Machine-learning estimates, not calculations

4H-SiC, 1NN complex of a single F atom replacing C with B occupying one C site | ML-HSE06 | binding energy with pair and constituents neutral: 3.26 eV